Machine-learning estimates, not calculations

According to ML-HSE06, an Y-on-Al substitution next to a S-on-O substitution in alpha-Al2O3 in R-3c has an E_bind for (S_O–Y_Al)⁰ from S_O⁰ + Y_Al⁰ (positive if bound) of 0.15 eV.